Properties predicted by machine learning for materials that may not exist (not calculations).

Calculations on Co(0001) on a fluorite-structured NiSi2(110) substrate with ML-r2SCAN+rVV10 (remark: this method failed a lab check) yield a W_sep of 3.84 J/m2.
Calculations on the SrAg2Te2(100) surface (space group Pnma, no. 62) with ML-r2SCAN+rVV10 yield an ionization potential of 4.10 eV.